Q: What does ML-DFT (r2SCAN) give for the (221) surface of MgSnI4 (space group C2/m)?
A: The ionization potential (IP) is 5.93 eV.

Task: estimate the ML-r2SCAN+rVV10 result for the (100) surface of Bi2Po2S (space group Pnma).
Answer: ionization potential (IP) 4.83 eV

Task: estimate the ML-DFT (r2SCAN) result for a (001)-oriented surface of Cs2Mn3O4 (space group Ibam, No. 72).
Answer: ionization potential (IP) 1.21 eV

Q: What does ML-r2SCAN+U give for the (001) surface of Tl2PO3 (space group Pbca)?
A: The ionization potential (IP) is 5.43 eV.

Task: estimate the ML-DFT (r2SCAN) result for a (100)-oriented surface of K6Sn8SbBr24 (space group C2/c, No. 15).
Answer: ionization potential (IP) 5.30 eV

Q: What does ML-r2SCAN+rVV10 give for a (110)-oriented surface of K2Ge2Se5 (space group C2/c, No. 15)?
A: The ionization potential (IP) is 5.22 eV.

Q: What does ML-DFT (r2SCAN) give for a (11-21)-oriented surface of Ba7I2F12 (space group P-6, No. 174)?
A: The ionization potential (IP) is 5.38 eV.

Q: What does ML-DFT (r2SCAN) give for the (213) surface of Mn5Sc2S8 (space group I-4m2)?
A: The ionization potential (IP) is 5.65 eV.

Task: estimate the ML-r2SCAN+rVV10 result for a (001)-oriented surface of Gd4At3Se4Br (space group P-1, No. 2).
Answer: ionization potential (IP) 6.32 eV

Q: What does ML-DFT (r2SCAN) give for a (001)-oriented surface of Pb2HfO4 (space group I4/mmm, No. 139)?
A: The ionization potential (IP) is 4.76 eV.

Q: What does ML-r2SCAN+rVV10 give for a (112)-oriented surface of CaB2O4 (calcium metaborate) (space group Pnma, No. 62)?
A: The ionization potential (IP) is 6.29 eV.

Task: estimate the ML-DFT (r2SCAN) result for the (10-11) surface of RbInO2 (space group R-3m).
Answer: ionization potential (IP) 3.38 eV

Q: What does ML-r2SCAN+D4 give for the (001) surface of GaOBr (space group P4/nmm)?
A: The ionization potential (IP) is 7.21 eV.

Q: What does ML-DFT (r2SCAN) give for the (001) surface of CaY2O4 (space group Pnma)?
A: The ionization potential (IP) is 5.96 eV.

Task: estimate the ML-r2SCAN+rVV10 result for the (0001) surface of K2Sn2O3 (space group R-3m).
Answer: ionization potential (IP) 2.81 eV

Task: estimate the ML-r2SCAN+rVV10 result for a (11-1)-oriented surface of KMnCl4 (space group P2/c, No. 13).
Answer: ionization potential (IP) 7.07 eV